Values estimated by a neural network for materials that may not exist (not first-principles results):

Compound & Space group & Functional & Average linear thermal expansion coefficient at 300 K [ppm/K] \\
\hline
tetragonal Be8In8Ga7FeO32 & P4bm, #100 & ML-DFT (r2SCAN) & 5.5 \\